Surrogate-model predictions

With ML-r2SCAN+rVV10, we obtain for β-Ta<sub>2</sub>N (11-2-1) on a β′-TaRu (110) substrate an interfacial work of separation of 4.62 J/m2. With ML-r2SCAN+rVV10, we obtain for rock-salt TbAs (100) on a tetragonal BaTiO<sub>3</sub> (100) substrate (remark: this method failed a lab check: work of separation) an interfacial work of separation of 2.12 J/m2. With ML-r2SCAN+rVV10, we obtain for CsCl-type LiTl (111) on a rhombohedral SrSn<sub>2</sub>As<sub>2</sub> (0001) substrate an interfacial work of separation of 0.64 J/m2. Calculations on I4/mmm In(110) on F-43m LiAlGe(110) with ML-r2SCAN+rVV10 (remark: this method failed a lab check: work of separation) yield an interfacial work of separation of 1.03 J/m2.